Predictions of a model fitted to DFT for possibly hypothetical materials (not calculations):

| compound | symmetry | case | method | remark | result |
|---|---|---|---|---|---|
| a-La2O3-Ta2O5 (molar ratio 62:38) | - | - | ML-r²SCAN+rVV10 | a learned potential made the glass | cation coordination number (mean) 6.66 |
| SrCaZnBi2 | Cmc21 | at 300 K | ML-r²SCAN+rVV10 | - | anharmonic linewidth/frequency (heat-capacity-weighted, %) 2.30 |
| ordered Mg0.5Cd0.5CaF4 | Pmmm | - | ML-r²SCAN + spin-orbit coupling | - | conduction-band spin-splitting coefficient α 0.0000 eV Å |
| Zn8Pt3Pd3 | C2/m | - | ML-r2SCAN | - | reflectance at a wavelength of 650 nm 65.9 % |